Rough figures, taken from calculations and perturbed at random.

Here the energy of an interstitial at the interface relative to the main interface site for interstitial F at the Al0.25Ga0.75As/GaAs(001) interface (1.56×10¹⁴/cm²) is given by approximate DFT-r2SCAN as about 0.02 eV.
If approximate DFT-HSE06 is used for F_i at the Ge/Si(111) heterointerface (1.95×10¹⁴/cm²) (remark: another sort of site lies lower), the resulting interstitial site energy in the bulk-like region of Ge, referenced to the main interfacial site is 0.0 eV.
Estimated energy change on moving the impurity from the main interface site to a substitutional site in the second atomic layer of Si for substitutional In on the Si site at the GaP/Si(001) interface (1.69×10¹⁴/cm²) (approximate DFT-r2SCAN): 0.75 eV.
What does approximate DFT-HSE06 give for the energy change on moving the impurity from the main interface site to a substitutional site in the second atomic layer of Si of substitutional C on Ge or Si sites at the Si/Si0.75Ge0.25(001) heterointerface (1.66×10¹⁴/cm²) (remark: the alloy is an ordered stand-in)? about 0.02 eV.
Result for sulfur substituted for antimony at the interface of InAs grown on GaSb(001) (1.33×10¹⁴/cm²), approximate DFT-r2SCAN level, energy to move the dopant from the main interface site to the Sb site in the third atomic layer of GaSb: 0.27 eV.
Note that the approximate DFT-r2SCAN energy at the substitutional site in the third Si atomic layer relative to the main interface site for Tl in place of Si at the interface of GaP on Si(001) (1.69×10¹⁴ per cm²) is about 0.62 eV.
The substitutional impurity energy in the seventh atomic plane of germanium, referenced to the principal interface site obtained with approximate DFT-r2SCAN for substitutional Sb on the Ge site at the GaAs/Ge(001) interface (1.55×10¹⁴/cm²) is about 0.06 eV.
Turning to carbon substituted for nitrogen at the interface of AlN grown on GaN(0001) (2.85×10¹⁴/cm²), the approximate DFT-r2SCAN energy with respect to the main interfacial site when substituting for nitrogen in the fourth atomic layer of GaN amounts to -0.01 eV.
